Calculated results with some random noise added

Compound & System & Theory & Binding energy of the complex formed via P_Si(+1) + P_Si(+1) + e⁻ → P_Si–P_Si(+1) [eV] \\
\hline
4H-SiC & P substituting for Si and the P_Si substitutional defect on neighbouring sites & approximate HSE06 & 0.24 \\